Output of a DFT surrogate for materials that may not exist (not simulated directly)

[ML-HSE] spodumene (AlLiSi2O6), B atom occupying a Si lattice site (B_Si) (remark: further charges may be stable): transition level above valence band (0/-1) = 1.5 eV
[ML-r2SCAN+rVV10 with HSE06 band edges] Fm-3m KCl(110)/I4/mmm Sr4As2O(001) stack: valence offset (film less substrate) = -4.3 eV
[ML-r²SCAN] Be2GeON2 (Cmc21): shear modulus = 151 GPa
[ML-r2SCAN+rVV10 with HSE06 band edges] I4mm BaSrTi2O6(100) [perovskite (110)] contacted by Fm-3m TiN(100) (remark: this method failed a lab check): electron barrier = 0.1 eV